Predictions of a model fitted to DFT for known or invented materials (not calculations)

Q: What does ML-DFT-r2SCAN give for IrSn2Ni3AlLa2 [P3m1, #156]?
A: The states at Fermi level with spin-orbit coupling is 0.7 per eV per atom.

Q: What does ML-DFT-r2SCAN give for Sc6As2Se3O [C2/m, #12]?
A: The states at Fermi level with spin-orbit coupling is 0.41 per eV per atom.

Q: What does ML-DFT-r2SCAN give for Ir3Mo2Y [P4/mmm, #123]?
A: The states at Fermi level with spin-orbit coupling is 0.7 per eV per atom.

Q: What does ML-DFT-r2SCAN give for W3As2 [P4/mbm]?
A: The states at Fermi level with spin-orbit coupling is 0.50 per eV per atom.